Calculated results with some random noise added

Compound  Symmetry  System  Functional  Binding energy Eb (Fermi level in the middle of the gap, positive = bound) [eV]
monoclinic hafnium oxide  P2_1/c  Mg substitutional on Hf paired with a C substitutional on O (MgHf–CO)  approximate HSE06 hybrid DFT  3.21